Calculated results with some random noise added

{"compound": "4H-SiC", "space_group": "P63mc", "system": "vacancy left by a missing C atom directly beside Cl substituting for C", "method": "approximate HSE06", "remark": "Cl_C–v_C(+4) may not be converged", "energy released by the reaction Cl_C(+3) + v_C(+1) → Cl_C–v_C(+4) [eV]": -0.57}
{"compound": "monoclinic HfO2", "system": "Lu occupying one Hf site and one Li atom in an interstitial position on neighbouring sites", "method": "approximate HSE06", "binding energy when E_F lies at mid-gap [eV]": 0.52}